Estimates, from a fitted model

# ML-estimated volume per atom V₀ [Å³/atom]
NaCu4P3S12 21.0
Bi<sub>4</sub>Fe<sub>3</sub>LaO<sub>12</sub> 13.47
NiSc<sub>2</sub> 18.94
Zr5Ga2Ru3 18.04
Cd<sub>3</sub>Na<sub>4</sub>F<sub>10</sub> 13.46
PbH4C3SBrN3 14.44
CsSn2F5 20.4
Cr<sub>0.8</sub>Sb<sub>0.2</sub>F<sub>2</sub> 13.30
Zr<sub>2</sub>Gd<sub>6</sub>S<sub>7</sub>O<sub>6</sub> 17.69
MgVRbH<sub>2</sub>O<sub>5</sub> 12.72
CoGa<sub>2</sub>CaO<sub>5</sub> 11.67
Mo<sub>3</sub>RbO<sub>9</sub> 14.44
CdSiCoO<sub>4</sub>F 11.50
H<sub>15</sub>IrN<sub>12</sub> (space group No. 14) 8.61
CsAsO<sub>2</sub>F<sub>2</sub> 19.43
LaEr<sub>4</sub>DyS<sub>9</sub> 22.9